Surrogate-model predictions

Task: estimate the ML-DFT (r2SCAN) result for Mo migration by the interstitial mechanism in Si2N2O (space group Cmc21) (orthorhombic, charge 0).
Answer: migration barrier 0.8 eV

Q: What does surrogate hybrid DFT (HSE06) give for Hf on Ga's site next to interstitial Cl in wurtzite GaN (space group P63mc)?
A: The E_bind (positive if bound) for Fermi energy at mid-gap is -0.13 eV.

Task: estimate the estimated hybrid DFT (HSE06) result for the Ca(Ti)–Mn(i) center in tetragonal strontium titanate (remark: shallow levels aren't counted).
Answer: (4+/2+) transition level below the conduction band 2.8 eV

Task: estimate the ML-estimated hybrid DFT (HSE06) result for the Mo(Hf)–V(Hf) center in m-hafnium oxide (remark: shallow levels aren't counted).
Answer: (3−/4−) transition level above the valence band 4.36 eV

Task: estimate the ML-predicted hybrid DFT (HSE06) result for the P(W)–Sn(W) center in 2H-tungsten diselenide.
Answer: E_bind (positive if bound) for P(W)⁰ + Sn(W)⁰ -> (P(W)–Sn(W))⁰ 0.43 eV

Q: What does ML-predicted DFT (r2SCAN) give for interstitial Mo diffusion in bixbyite indium oxide (charge state +3)?
A: The migration barrier is 1.77 eV.

Q: What does ML-predicted hybrid DFT (HSE06) give for the C(La)–N(i) center in hexagonal lanthanum oxide?
A: The E_bind (positive if bound) for C(La)⁻ + N(i)⁻ -> (C(La)–N(i))²⁻ is 1.59 eV.

Q: What does ML-hybrid DFT (HSE06) give for Sb on Si's site next to interstitial Co in diamond cubic Si (space group Fd-3m)?
A: The E_bind (positive if bound) for Fermi energy at the valence band edge is -0.46 eV.

Q: What does ML-hybrid DFT (HSE06) give for the I(O)–Si(O) center in alpha-alumina (remark: shallow levels aren't counted)?
A: The (7+/5+) transition level above the valence band is 1.1 eV.

Q: What does ML-estimated DFT (r2SCAN) give for interstitial B diffusion in fcc iridium?
A: The migration barrier is 1.38 eV.

Q: What does ML-DFT (r2SCAN) give for interstitial Fe diffusion in tetragonal zirconia (charge state +2)?
A: The migration barrier is 2.18 eV.

Q: What does surrogate DFT (r2SCAN) give for interstitial N diffusion in zircon-type ZrSiO4 (charge state +1)?
A: The migration barrier is 2 eV.

Task: estimate the surrogate hybrid DFT (HSE06) result for In on Si's site next to interstitial Co in 4H-SiC (space group P63mc).
Answer: E_bind (positive if bound) for In(Si)⁻ + Co(i)⁺ -> (In(Si)–Co(i))⁰ 0.71 eV

Q: What does ML-predicted hybrid DFT (HSE06) give for the Fe(Ga)–Sc(Ga) center in β-gallium oxide (space group C2/m, no. 12)?
A: The E_bind (positive if bound) for Fe(Ga)⁰ + Sc(Ga)⁰ -> (Fe(Ga)–Sc(Ga))⁰ is 0.03 eV.

Task: estimate the ML-hybrid DFT (HSE06) result for Al on Ga's site next to Sc on Zn's site in InGaZnO4 (space group P2/m) (an ordered alloy).
Answer: E_bind (positive if bound) for Al(Ga)⁰ + Sc(Zn)⁺ -> (Al(Ga)–Sc(Zn))⁺ 0.04 eV

Task: estimate the ML-predicted hybrid DFT (HSE06) result for the F(O)–Ta(Be) center in alpha-beryllium oxide (remark: shallow levels aren't counted).
Answer: (3+/2+) triple donor level below the conduction band 6.4 eV

Task: estimate the ML-estimated hybrid DFT (HSE06) result for the Bi(Ge)–K(i) center in germanium-I.
Answer: E_bind (positive if bound) for Bi(Ge)⁺ + K(i)⁺ -> (Bi(Ge)–K(i))²⁺ -0.24 eV

Q: What does ML-estimated hybrid DFT (HSE06) give for Zr migration by the interstitial mechanism in AlAs (space group F-43m) (zinc-blende, charge +1)?
A: The migration barrier is 2.18 eV.

Q: What does ML-predicted hybrid DFT (HSE06) give for the C(Si)–Nb(Si) center in β-silicon nitride?
A: The E_bind (positive if bound) for C(Si)²⁻ + Nb(Si)⁰ -> (C(Si)–Nb(Si))²⁻ is 1.95 eV.

Task: estimate the estimated hybrid DFT (HSE06) result for the Si(Mo)–Si(Mo) center in molybdenite (molybdenum disulfide) (space group P6_3/mmc, no. 194).
Answer: E_bind (positive if bound) for Si(Mo)⁰ + Si(Mo)⁰ -> (Si(Mo)–Si(Mo))⁰ 0.36 eV

Task: estimate the surrogate hybrid DFT (HSE06) result for the K(Al)–S(N) center in 2H-aluminum nitride (remark: shallow levels aren't counted).
Answer: (+/0) donor level above the valence band 1.36 eV

Task: estimate the estimated hybrid DFT (HSE06) result for the Br(Si)–C(Si) center in zincblende Si0.5Ge0.5 (space group F-43m, no. 216) (compositionally ordered alloy).
Answer: E_bind (positive if bound) for neutral defects 0.29 eV

Task: estimate the ML-predicted hybrid DFT (HSE06) result for the Ta(Sn)–W(Sn) center in α-tin monoxide (space group P4/nmm, no. 129).
Answer: E_bind (positive if bound) for Ta(Sn)⁺ + W(Sn)⁰ -> (Ta(Sn)–W(Sn))⁺ 0.14 eV

Q: What does ML-estimated hybrid DFT (HSE06) give for the Cu(Si)–Zn(Si) center in alpha-quartz silica (remark: shallow levels aren't counted)?
A: The (−/2−) double acceptor level above the valence band is 2.98 eV.